Surrogate-model predictions

diamond cubic Si (Fd-3m), Au on Si's site next to Pt on Si's site
functional: ML-estimated HSE06
binding energy (positive if they attract) (Au_Si(0) + Pt_Si(0) → Au_Si–Pt_Si(0)): 1.48 eV

β-Ga2O3, interstitial Li atom adjacent to W occupying one Ga site
functional: ML-HSE06
binding energy (positive if they attract) (between neutral defects): 0.07 eV

cubic GaAs, one Li atom in place of a host Ga atom paired with one C atom in place of a host Ga atom at nearest-neighbour distance
functional: estimated HSE06
binding energy associated with C_Ga(+1) + Li_Ga(-1) → C_Ga–Li_Ga(0): 0.76 eV

zincite (ZnO), nearest-neighbour configuration of K at an interstitial site and substitutional Na on the Zn site
functional: ML-predicted HSE06
binding energy (positive if they attract) (between neutral defects): 3.22 eV

monoclinic HfO2 (P21/c), cadmium on the hafnium site paired with substitutional sulfur on the oxygen sublattice
functional: ML-estimated HSE06
complex binding energy, Cd_Hf(-2) + S_O(+2) → Cd_Hf–S_O(0): 1.94 eV

sapphire (Al2O3), first-neighbour pair formed by the Mn_i defect and Cl on the O sublattice
functional: ML-predicted HSE06
complex binding energy for total charge +5: -1.33 eV

wurtzite GaN (P63mc), S in place of one N atom next to a vacant N site
functional: estimated HSE06
energy lowering upon pairing, S_N(+1) + v_N(+1) → S_N–v_N(+2): -0.25 eV

monoclinic ZrO2, interstitial Cl beside an Al_Zr substitution
functional: estimated HSE06
binding energy of the complex formed via Al_Zr(-1) + Cl_i(-1) → Al_Zr–Cl_i(-2): 0.57 eV

wurtzite AlN, interstitial Cl next to interstitial Ni
functional: ML-HSE06
binding energy (positive if they attract) (Fermi level at the valence band's top): -0.87 eV